Estimated by a model fitted to DFT

At the estimated r²SCAN+rVV10 level, zirconium monosulfide (001) (P4/nmm) grown on scandium antimonide (100) (Fm$\bar{3}$m) shows a work of separation of 0.67 J m-2.